| compound | symmetry | functional | remark | estimated band gap E<sub>g</sub> [eV] |
|---|---|---|---|---|
| Co1 Fe1 O10 Si2 Sr2 | P2<sub>1</sub>/c | ML-hybrid DFT (HSE06) | - | 1.55 |
| Cl2 Hg2 O3 Se1 | P2<sub>1</sub>/c | ML-hybrid DFT (HSE06) | - | 3.73 |
| Hg1 In4 Mg1 Se8 | F-43m | ML-hybrid DFT (HSE06) | - | 0.91 |
| Au5 Cl2 H10 N4 Rh1 | Cm | ML-hybrid DFT (HSE06) | - | 1.52 |
| K4In3AlP4 | Pm | ML-HSEsol | - | 1.30 |
| C3 In2 Te3 | P-3m1 | ML-hybrid DFT (HSE06) | - | 0.00 |
| C<sub>26</sub>H<sub>24</sub>N<sub>2</sub>Hf<sub>4</sub> | P-1 | ML-hybrid DFT (HSE06) | - | 2.49 |
| Ag4 In1 Se4 Tb1 Te4 Tl2 | P2<sub>1</sub>/c | ML-G0W0 with spin-orbit coupling | 4f levels left out | 0.77 |
| Bi1 Mn2 O8 Pt1 | Cmmm | ML-hybrid DFT (HSE06) | - | 0.00 |
| MgZn2O3 | I4/mmm | ML-hybrid DFT (HSE06) | - | 3.45 |
| Ga3 N8 P3 | Cc | ML-hybrid DFT (HSE06) | - | 4.47 |
| YMn4InTc3Br6Cl18 | P1 | ML-hybrid DFT (HSE06) | - | 2.20 |
| Ge2S3 | Pnma | ML-HSEsol | - | 1.04 |
| Gd1 Mo16 O44 | Pm | ML-hybrid DFT (HSE06) | - | 0.38 |
| Al3 B4 O12 Pb1 | R32 | ML-hybrid DFT (HSE06) | - | 0.07 |
| Rb3 Sb1 Te6 Y2 | C2/m | ML-hybrid DFT (HSE06) | - | 2.41 |
| Ag1 Cl6 In1 Rb2 | I4<sub>1</sub>/acd | ML-hybrid DFT (HSE06) | - | 2.74 |
| K4 La2 O5 | P-1 | ML-hybrid DFT (HSE06) | - | 3.81 |
| Pb<sub>2</sub>(Te<sub>2</sub>HN<sub>4</sub>)<sub>2</sub>(Te<sub>2</sub>N<sub>4</sub>)·2H<sub>2</sub>O | P2<sub>1</sub>/c | ML-hybrid DFT (HSE06) | - | 1.65 |
| Sr6Y2Al4O15 | C2 | ML-GW (G0W0 from r²SCAN) | - | 6.70 |
| RbKCuF4 | Cmcm | ML-hybrid DFT (HSE06) | - | 4.11 |
| LaY6As3O18 | R-3c | ML-hybrid DFT (HSE06) | - | 5.54 |
| Dy1 O19 Ta7 | P-6c2 | ML-G0W0 with spin-orbit coupling | 4f levels left out | 5.05 |
| Cd2SeS | Immm | ML-hybrid DFT (HSE06) | - | 0.97 |
| Ca1 O6 P2 | P-31m | ML-G0W0 with spin-orbit coupling | - | 9.29 |
| As1 Ni2 O6 Sc1 | R3 | ML-hybrid DFT (HSE06) | - | 4.67 |
| As2 Ba7 O17 Sc2 Sr2 | I4mm | ML-HSEsol | - | 3.79 |
| Ba3As2S8 | R-3c | ML-hybrid DFT (HSE06) | - | 2.60 |
| GdCrO3 | P32 | ML-hybrid DFT (HSE06) | - | 4.45 |
| Al1 F6 Mn1 Na1 | P-31c | ML-hybrid DFT (HSE06) | - | 6.08 |
| B5 C5 Ga2 Hf2 N6 | Pmn2<sub>1</sub> | ML-HSE06+D3 | - | 0.08 |
| Ca2 In1 N1 Pd1 | P4/mmm | ML-hybrid DFT (HSE06) | - | 0.00 |